Estimates for ideal, clean interfaces

Formula	Functional	Remark	Result
cubic MgTe$_2$ (110) deposited on cubic CaO (100)	estimated r²SCAN+rVV10	-	work of interfacial separation 0.4 J m⁻²
cubic RbF (100) deposited on orthorhombic K$_2$Se$_3$ (010)	estimated r²SCAN+rVV10	-	work of interfacial separation 0.3 J m⁻²
Pnma NiGe(001) on Pm-3m CoGa(111)	estimated r²SCAN+rVV10	-	work of interfacial separation 3.4 J m⁻²
trigonal TiTe$_2$ (0001) deposited on trigonal AgScSe$_2$ (0001)	estimated r²SCAN+rVV10	this method failed a lab check: work of separation	work of interfacial separation 0.7 J m⁻²
rhombohedral Ti$_5$Al$_2$C$_3$ (0001) deposited on orthorhombic RuB$_2$ (100)	estimated r²SCAN+rVV10	-	work of interfacial separation 4.7 J m⁻²
Fm-3m Au(111) on P21/m In6S7(100)	estimated r²SCAN+rVV10	this method failed a lab check: work of separation	work of interfacial separation 1.1 J m⁻²
scheelite-type CaZnF$_4$ (001) deposited on ferroelectric orthorhombic ZrO$_2$ (100)	estimated r²SCAN+rVV10	-	work of interfacial separation 2.2 J m⁻²
Pbam Ru5Si3(110) on Cmm2 V2MoO8(010)	estimated r²SCAN+rVV10	this method failed a lab check: work of separation	work of interfacial separation 2.4 J m⁻²
cubic RhSi (110) deposited on D0a TaNi$_3$ (001)	estimated r²SCAN+rVV10	-	work of interfacial separation 3.8 J m⁻²
tetragonal FePd (001) deposited on tetragonal FePt (001)	estimated r²SCAN+rVV10	-	work of interfacial separation 6.1 J m⁻²
bcc V (110) deposited on orthorhombic ThS$_2$ (100)	estimated r²SCAN+rVV10	this method failed a lab check: work of separation	work of interfacial separation 2.4 J m⁻²
hexagonal LiO (10-12) deposited on half-Heusler HoNiSb (110)	estimated r²SCAN+rVV10	-	work of interfacial separation 3.3 J m⁻²
Fm-3m ScAs(100) on P-3m1 AgScSe2(10-12)	estimated r²SCAN+rVV10	this method failed a lab check: work of separation	work of interfacial separation 1 J m⁻²
Li (110)/In$_2$O$_3$ (11−20) (corundum structure) stack	estimated r²SCAN+rVV10	this method failed a lab check: a work of adhesion's change between two substrates	work of separation (WoS) 2.9 J m⁻²
tetragonal Ba$_2$CaWO$_6$ (110) deposited on cubic NaBr (100)	estimated r²SCAN+rVV10	-	work of interfacial separation 0.7 J m⁻²
Pm-3m NdHg(110) on P213 CoSi(110)	estimated r²SCAN+rVV10	-	work of interfacial separation 2.5 J m⁻²
body-centered tetragonal In (001) deposited on trigonal Li$_2$ZrF$_6$ (10-10)	estimated r²SCAN+rVV10	this method failed a lab check: work of separation	work of interfacial separation 0.2 J m⁻²
P63/mmc La(0001) on Cmc21 Ge2ON2(110)	estimated r²SCAN+rVV10	this method failed a lab check: work of separation	work of interfacial separation 3.2 J m⁻²
fcc Ni (111) deposited on hexagonal Ni$_3$N (0001)	estimated r²SCAN+rVV10	-	work of interfacial separation 4.3 J m⁻²
rock-salt TbAs (100) deposited on zinc-blende ZnTe (100)	estimated r²SCAN+rVV10	this method failed a lab check: work of separation	work of interfacial separation 0.9 J m⁻²
MoSi2-type TaNi$_2$ (001) deposited on tetragonal Hf$_2$Si (101)	estimated r²SCAN+rVV10	-	work of interfacial separation 4.5 J m⁻²
Nb (110)/TaN-terminated TaN (10−11) (tungsten carbide structure) stack	estimated r²SCAN+rVV10	this method has passed no lab check, and failed one on pairs that react	work of separation (WoS) 4.6 J m⁻²
Cu (001)/SrO (110) (rock salt structure) stack	estimated r²SCAN+rVV10	this method failed a lab check: a work of adhesion's change between two substrates	work of separation (WoS) 1.4 J m⁻²
Immm K2PtS2(011) on P21/c Ca3WO6(001)	estimated r²SCAN+rVV10	-	work of interfacial separation 0.6 J m⁻²
P4/mmm CoPt(100) on I4/mmm VNi3(001)	estimated r²SCAN+rVV10	-	work of interfacial separation 5 J m⁻²
TaN (11-20) (P-6m2) deposited on tetragonal SrHCl (001)	estimated r²SCAN+rVV10	this method failed a lab check: work of separation	work of interfacial separation 0.5 J m⁻²
rhombohedral BiAlO$_3$ (11-20) deposited on cubic K$_2$Se (110)	estimated r²SCAN+rVV10	-	work of interfacial separation 1 J m⁻²
orthorhombic PdSi (011) deposited on orthorhombic PtSi (101)	estimated r²SCAN+rVV10	-	work of interfacial separation 2.4 J m⁻²
cubic KCl (110) deposited on hexagonal BeO (11-20)	estimated r²SCAN+rVV10	-	work of interfacial separation 0.3 J m⁻²
pyrite-type PdAs$_2$ (100) deposited on hexagonal GaS (0001)	estimated r²SCAN+rVV10	this method failed a lab check: work of separation	work of interfacial separation 0.3 J m⁻²
rock-salt HoS (100) deposited on β-Lu$_2$Si$_2$O$_7$ (110)	estimated r²SCAN+rVV10	this method failed a lab check: work of separation	work of interfacial separation 1.2 J m⁻²
cubic LaPt$_2$ (110) deposited on antifluorite Rh$_2$P (110)	estimated r²SCAN+rVV10	-	work of interfacial separation 3 J m⁻²